Machine-learning estimates for materials that may not exist (not simulated directly)

Compound  Theory  Rigid work of separation [J/m²]
1L-phosphorene in contact with Ir(110)  ML-r²SCAN+rVV10  5.05
1L-BiOI in contact with Mg(10-10)  ML-r²SCAN+rVV10  0.33
1L-WSSe (S side down) in contact with RhTe2  ML-r²SCAN+rVV10  0.31
1L-ZrS3 in contact with VSe2  ML-r²SCAN+rVV10  0.29